formula; functional; band offset VBM(film) − VBM(substrate) [eV]
cubic Cu3TaTe4(110)/trigonal La2O3(0001) junction; ML-r2SCAN+rVV10 with HSE06 band edges; 2.11